Approximate values from a learned model for materials that may not exist

Y2Zn4Tc3GeO15 (P-1) by ML-r²SCAN => estimated band gap 1.60 eV
ZrPd2Rh (Cmcm), (130) surface by ML-r²SCAN => work function 4.38 eV
MgMn₄O₈ (Pc) by ML-HSE => estimated band gap 2.24 eV
Ca₂Fe₃GaO₈ (R3̄m) by ML-r²SCAN+U, with HSE06's ε∞ => static dielectric constant 14.6
BrSn (P63/mmc), Br migration by the vacancy mechanism, path: the easiest by ML-r²SCAN on a learned potential's paths => migration barrier 0.35 eV
cubic ScN(100)/cubic SrSe(100) interface by ML-r²SCAN+rVV10 (remark: this method failed a lab check) => work of separation 0.52 J/m²
LiCoRuCl₆ (C2) by ML-r²SCAN+U => hole mass 4.7 m_e
Pd5In3 on AlN(10-10) by ML-r²SCAN with HSE06 band edges (remark: this method failed a lab check) => electron barrier 3.19 eV